| formula | symmetry | functional | remark | result |
|---|---|---|---|---|
| RbInO$_2$ | No. 122 | ML-DFT-r2SCAN | - | hole effective mass 2.51 m_e |
| NaInSb4 | F222 | ML-r2SCAN+rVV10 | - | B$_0$ 23.5 GPa |
| Bi$_7$Cu$_8$GeS$_{16}$ (001) surface | No. 6 | an ML model of the study of adsorption in HSE06 (starting from r2SCAN's structures) | - | DFT-HSE06 adsorption energy of atomic hydrogen -0.28 eV |
| AlAs/GaAs0.25P0.6875Sb0.0625 on GaAs(001) | - | ML-HSE06+SOC | this method failed a lab check | conduction band step from the first layer to the second layer 0.11 eV |